compound	space group	method	lightness in the CIE L*a*b* color space
Y5Cu3Si15Ir4	P21/c	ML-r2SCAN	75.8
Al4Pd3RhSr2	P-4m2	ML-r2SCAN	85.1
CaIr2Ge2	I4/mmm	ML-r2SCAN	72.4
Ga6IrBa2	P-3m1	ML-r2SCAN	80.2
CaRu2Sb2	I4/mmm	ML-r2SCAN	72.8
La4CTe5	C2/m	ML-r2SCAN+rVV10	63.3
Al8PtCa3	R-3m	ML-r2SCAN	81.4
CaNi2N2	I4/mcm	ML-r2SCAN	72.8
Pd2YBaGe2	P-3m1	ML-r2SCAN	76.9
Ni7AlMn7Ta7B29	R3m	ML-r2SCAN	77.0
SrLaCo2	Amm2	ML-r2SCAN	76.3
Cu4ScSi2	P42/mnm	ML-r2SCAN	75.4
Y2Sc3Al3Si4Sb5	C2/m	ML-r2SCAN+rVV10	76.2
CaZn9Al2	P-6m2	ML-r2SCAN	89.8
NbPtAl	P63/mmc	ML-r2SCAN	81.6
ScLaP	P4/nmm	ML-r2SCAN	67.1
In3PtNi2Sb4	P-4m2	ML-r2SCAN+rVV10	82.5
IrCa2Ge2	C2/m	ML-r2SCAN	71.2
W4TiSc	F-43m	ML-r2SCAN	81.9
Sc2Cu3ZnAl4	P-4m2	ML-r2SCAN	73.3
NdCuHo	P63mc	ML-r2SCAN	79.0
Ti2ScHf3Na7K	I4/mmm	ML-r2SCAN	82.3
Sn3Ir2Mo	Pmc21	ML-r2SCAN	74.6
PtBaSi2	Cmcm	ML-r2SCAN	70.6
InCo2La2	Immm	ML-r2SCAN	79.6
PdY2B2	Cmmm	ML-r2SCAN	70.0
Rh2Mg2La	I4/mmm	ML-r2SCAN	80.1
CuAl5Zn6	Cmmm	ML-r2SCAN	90.5
Al2AuIr2MnCr2	P-4m2	ML-r2SCAN	75.3
Al2FeRh3	Pmc21	ML-r2SCAN	78.6
InTa2Al2	C2/m	ML-r2SCAN	77.4
PtRh5V6	Immm	ML-r2SCAN	84.4